Learned estimates of DFT results for materials that may not exist (not simulated directly)

Cl1 O4 Te1 V1 (011) [P2_1, monoclinic] by ML-r2SCAN → VBM depth below vacuum 7.95 eV
C16H18O3 (10-1) [P2_1, monoclinic] by ML-r2SCAN+rVV10 → VBM depth below vacuum 5.31 eV
Be2GeSiP4 [I-42m], (102) surface by ML-r2SCAN+rVV10 → VBM depth below vacuum 5.62 eV
Ca2 O6 Pb1 Zr1 (001) [P-1, triclinic] by ML-r2SCAN → VBM depth below vacuum 5.32 eV
K1 La4 O4 Te3 Tl1 (010) [Pc, monoclinic] by ML-r2SCAN → VBM depth below vacuum 3.94 eV
As3 Au1 Cd1 In1 Li3 (011) [C222_1, orthorhombic] by ML-r2SCAN → VBM depth below vacuum 4.17 eV
strontium titanium oxide (001) [P-1, triclinic] by ML-r2SCAN → VBM depth below vacuum 5.74 eV
Gd1 H2 K1 O1 (001) [Pnma, orthorhombic] by ML-r2SCAN → VBM depth below vacuum 3.92 eV
BaPbTi2O6 [P4mm], (001) surface by ML-r2SCAN → VBM depth below vacuum 4.72 eV
zirconium oxide (110) [Pa-3, cubic] by ML-r2SCAN → VBM depth below vacuum 6.33 eV
SrHgSe2 [I-42d], (110) surface by ML-r2SCAN → VBM depth below vacuum 5.31 eV
Bi2 Dy1 I1 O4 (101) [P4/mmm, tetragonal] by ML-r2SCAN+rVV10 (remark: 4f levels left out) → VBM depth below vacuum 5.57 eV
Ca1 O2 Zn1 (110) [I-42d, tetragonal] by ML-r2SCAN → VBM depth below vacuum 4.64 eV
Mg1 O6 Sr1 Te1 Zn1 (100) [Cc, monoclinic] by ML-r2SCAN → VBM depth below vacuum 5.90 eV
Cd1 Mg28 O32 Sr1 Zn2 (001) [I4/mmm, tetragonal] by ML-r2SCAN → VBM depth below vacuum 4.31 eV
Bi1 Cs1 Sn1 (110) [Cmc2_1, orthorhombic] by ML-r2SCAN → VBM depth below vacuum 2.90 eV
Ga1 K1 Te4 Zn2 (102) [I-42m, tetragonal] by ML-r2SCAN → VBM depth below vacuum 5.11 eV
Li1 Rh1 S2 (11-20) [R3m, rhombohedral] by ML-r2SCAN+rVV10 → VBM depth below vacuum 5.16 eV
Na1 P1 S4 Zn1 (100) [I-4, tetragonal] by ML-r2SCAN+rVV10 → VBM depth below vacuum 6.45 eV
Fe4GeO8 [R3m], (11-20) surface by ML-r2SCAN → VBM depth below vacuum 6.25 eV
Al2 Ca5 O14 Rb2 Sb2 (001) [P-1, triclinic] by ML-r2SCAN+U+rVV10 → VBM depth below vacuum 4.04 eV
Ca1 Mg2 S3 (010) [Cc, monoclinic] by ML-r2SCAN → VBM depth below vacuum 5.81 eV
Cu4I3Br [I-42m], (102) surface by ML-r2SCAN → VBM depth below vacuum 4.98 eV
Cs1 Nd1 O2 (10-14) [R-3m, rhombohedral] by ML-r2SCAN+rVV10 (remark: 4f levels left out) → VBM depth below vacuum 3.36 eV
strontium diiodide (100) [Pbca, orthorhombic] by ML-r2SCAN+rVV10 → VBM depth below vacuum 6.70 eV
NiGeTeO6 [P312], (0001) surface by ML-r2SCAN+U → VBM depth below vacuum 7.14 eV
La1 Ni1 O6 Ra1 Ru1 (100) [I-4, tetragonal] by ML-r2SCAN → VBM depth below vacuum 4.87 eV
Co2 O9 Rh4 (0001) [P-3c1, trigonal] by ML-r2SCAN → VBM depth below vacuum 4.82 eV
Na1 Rb1 S4 Sb2 (101) [P2/c, monoclinic] by ML-r2SCAN+rVV10 → VBM depth below vacuum 4.57 eV
Bi3 Fe1 O6 (110) [Cmc2_1, orthorhombic] by ML-r2SCAN+U → VBM depth below vacuum 5.42 eV
LiBaO2 [P21/m], (10-1) surface by ML-r2SCAN → VBM depth below vacuum 3.19 eV
NaBa2Y2PS4 [C2/m], (31-2) surface by ML-r2SCAN+rVV10 → VBM depth below vacuum 3.88 eV